Output of a DFT surrogate for real and hypothetical materials.

When ScNbV₃Mo₃ (space group P1) is calculated with ML-DFT (r2SCAN), the plasma frequency is 3.50 eV.
When MnAu₃ (space group P4/mmm) is calculated with ML-DFT (r2SCAN), the plasma frequency is 6.00 eV.
We ran ML-DFT (r2SCAN) on Ba3Zn2In9 (space group Immm) and found that its plasma frequency is 3.56 eV.
We ran ML-DFT (r2SCAN) on Ni₂HfSb (space group P6₃/mmc) and found that its plasma frequency is 3.52 eV.
When Ca₁₆Sc₃P₃ (space group R3̄m) is calculated with ML-DFT (r2SCAN), the plasma frequency is 1.65 eV.
We ran ML-DFT (r2SCAN) on Pt4Si (space group P21/m) and found that its plasma frequency is 4.95 eV.
We ran ML-DFT (r2SCAN) on Pt₂AuH₂ (space group I4/mmm) and found that its plasma frequency is 6.73 eV.
We ran ML-DFT (r2SCAN) on La3Zr15Ga7As9Rh4 (space group P1) and found that its plasma frequency is 1.78 eV.
We ran ML-DFT (r2SCAN) on MgFe₂ (space group Cm) and found that its plasma frequency is 4.47 eV.
When Mo9Bi (space group C2/m) is calculated with ML-DFT (r2SCAN), the plasma frequency is 3.88 eV.
When Ag5Cr3 (space group Fmmm) is calculated with ML-DFT (r2SCAN), the plasma frequency is 3.86 eV.
When Pd29Tl7 (space group Pmm2) is calculated with ML-DFT (r2SCAN), the plasma frequency is 3.10 eV.
When MnCoY₄ (space group I4/m) is calculated with ML-DFT (r2SCAN), the plasma frequency is 1.69 eV.
When BaRhGa₃ (space group Pm3̄m) is calculated with ML-DFT (r2SCAN), the plasma frequency is 2.42 eV.
We ran ML-r²SCAN, from the Fermi surface on Sc₃ReSi₃ (space group P2₁/c) and found that its mean plasma frequency is 1.67 eV.
We ran ML-DFT (r2SCAN) on LaRhPdIn (space group P6̄m2) and found that its plasma frequency is 4.00 eV.
When HfNbAl₆ (space group P4/mmm) is calculated with ML-DFT (r2SCAN), the plasma frequency is 2.97 eV.
When CeNi3Ir2Pt7 (space group C2/m) is calculated with ML-DFT (r2SCAN), the plasma frequency is 2.96 eV.
When SrPtCd (space group Pnma) is calculated with ML-DFT (r2SCAN), the plasma frequency is 4.04 eV.
We ran ML-DFT (r2SCAN) on MnO₂Rh (space group I4̄m2) and found that its plasma frequency is 2.64 eV.
We ran ML-r²SCAN+rVV10 on La₅Cr₁₅Si₈Sb₄ (space group Cmmm) and found that its plasma frequency is 1.55 eV.
We ran ML-r²SCAN+rVV10 on BaRuP (space group C2/m) and found that its plasma frequency is 2.61 eV.
When Y₂ScSi₃ (space group Fmmm) is calculated with ML-r²SCAN+rVV10, the plasma frequency is 2.92 eV.
We ran ML-DFT (r2SCAN) on Ba₄In₁₂Ir₂PdPt (space group P3̄m1) and found that its plasma frequency is 2.63 eV.